Q: What does ML-r²SCAN give for a single Mg ↔ Nd site swap in Mg2NdPt9 (P4/mmm, #123) (charge: 0)?
A: The defect formation energy E_form of a closely spaced antisite pair is -0.29 eV.

Task: estimate the ML-r²SCAN result for Cu5Ge4InLaO18Y3 (R-3m, #166).
Answer: elastic shear modulus 57 GPa

Task: estimate the ML-r²SCAN result for Ag2CdHfTe4 (Pc, #7).
Answer: heat of formation -0.48 eV/atom

Task: estimate the ML-r²SCAN result for tellurium dissolved at low concentration in epsilon-Co (P4_132, #213).
Answer: solution energy E_sol (elemental solute reference) 1.16 eV

Q: What does ML-r²SCAN give for a single Mn ↔ Zr site swap in Dy2MnS6Zr (P2_1/c, #14) (charge: 0)?
A: The defect formation energy E_form of a closely spaced antisite pair is 0.67 eV.

Q: What does ML-HSE give for amorphous silicon tantalum oxide (Ta/(Si+Ta) = 0.49) (remark: a learned potential made the glass)?
A: The estimated E_gap (incl. tail states) is 5.08 eV.

Q: What does ML-r²SCAN give for an amorphous SiO2/HfO2 gate stack with 50% Ca–50% Gd oxide dipole layer (remark: a learned potential made the glass; this method failed a lab check; the HfO2 is largely crystalline)?
A: The ΔVth is -0.694 V.

Q: What does ML-r²SCAN give for CCaCu (001) (P4_2/mmc, #131)?
A: The γ_surf is 1.18 J/m^2.

Task: estimate the ML-r²SCAN result for Ag2BiC3Ti9 (001) (Cmcm, #63).
Answer: γ_surf 1.68 J/m^2

Q: What does an ML model of the study of adsorption in HSE06 (starting from r2SCAN+rVV10's structures) give for the (11-20) surface of ZnInAsS (R3m)?
A: The O adsorption energy (HSE06) is 1.24 eV.

Q: What does ML-r2SCAN+rVV10 with HSE06 band edges give for the Ti (0001)/rutile-type TiO2 (101) interface?
A: The n-SBH is 0.38 eV.

Q: What does ML-HSE give for As3Be3Y (0001) (R-3, #148) (from the bulk band edges)?
A: The IP is 4.71 eV.

Q: What does ML-r²SCAN give for Li2MnSnO4 (Pc)?
A: The K0 is 76 GPa.

Task: estimate the ML-r2SCAN+rVV10 result for C13H16N4O4S (P-1).
Answer: average electron effective mass 8.9 m_e

Task: estimate the ML-r2SCAN on a learned potential's paths result for In migration by the interstitial mechanism in SrIn2O4 (Cmcm) (charge: 1, path: the easiest).
Answer: activation barrier for hopping 0.72 eV

Task: estimate the ML-r2SCAN+rVV10 result for a-As-S-Si (34 at.% S and 27 at.% Si, balance As) (remark: a learned potential made the glass).
Answer: formation energy relative to the pure elements -0.25 eV/atom

Task: estimate the ML-r²SCAN result for AuCaF11S7Tb7 (P4/nmm, #129) (remark: 4f levels left out).
Answer: estimated bandgap energy 0.00 eV

Task: estimate the ML-r²SCAN result for Cr3Si-type Nb3Sb (110).
Answer: work function Φ 4.15 eV

Q: What does ML-r2SCAN+rVV10 give for a-In-Se-Ge (33 at.% Se and 26 at.% Ge, balance In) (remark: a learned potential made the glass)?
A: The tensile modulus is 44.0 GPa.

Q: What does ML-r2SCAN+rVV10 give for Ag9Au2Fr4La9Pt24 (310) (Pnnm, #58)?
A: The γ_surf is 1.11 J/m^2.

Q: What does ML-r2SCAN+D3 give for a-S-Ge-Se-Ga (39 at.% Ge, 13 at.% Se and 6 at.% Ga, balance S) (remark: a learned potential made the glass)?
A: The energy of formation (E_form) is -0.26 eV/atom.

Q: What does ML-r2SCAN with HSE06 band edges give for the O_i defect in MgO3Ti (R-3, #148) (at the allowed chemical potentials that minimize its formation energy) (remark: further charges may be stable)?
A: The defect formation energy with EF halfway between the VBM and CBM is 3.19 eV.

Q: What does ML-r2SCAN+rVV10 give for the Ta2S bilayer (remark: this method failed a lab check)?
A: The ideal work of separation is 0.622 J/m^2.

Task: estimate the ML-r2SCAN+rVV10 with HSE06 band edges result for the Ag (111)/BeO (11−20) interface.
Answer: n-SBH 4.98 eV

Q: What does ML-r2SCAN+rVV10 with HSE06 band edges give for Pm-3m ScPd3(111) on C2/m Lu2Si2O7(110) (remark: this method failed a lab check)?
A: The n-SBH is 2.18 eV.

Q: What does ML-r²SCAN give for a dilute Ca solute in Pd (P63/mmc)?
A: The solution energy E_sol (elemental solute reference) is -1.89 eV.

Task: estimate the ML-r2SCAN+rVV10 with HSE06 band edges result for the Se_P defect in ordered BeGeAs0.5P1.5 (Pc, #7) (at the allowed chemical potentials that minimize its formation energy) (remark: further charges may be stable).
Answer: defect formation energy with EF halfway between the VBM and CBM 1.07 eV

Q: What does ML-r2SCAN+rVV10 give for O3Sn2 (21-34) (R-3, #148) (from the bulk band edges)?
A: The IP is 5.46 eV.

Task: estimate the ML-r²SCAN result for Hf3Sb (Pm-3n, #223).
Answer: orientation-averaged linear expansion coefficient α(300 K) 9.0 ppm/°C

Q: What does ML-r2SCAN+rVV10 give for monolayer GaSe on Ru(11-20)?
A: The unrelaxed work of separation W_sep is 1.56 J/m^2.

Q: What does ML-r²SCAN give for CrN4Ti3 (Pm-3m, #221)?
A: The ħω_p is 4.90 eV.

Q: What does ML-r2SCAN+rVV10 give for As2Mg4P2Ti (P-6m2, #187)?
A: The heat of formation is -0.74 eV/atom.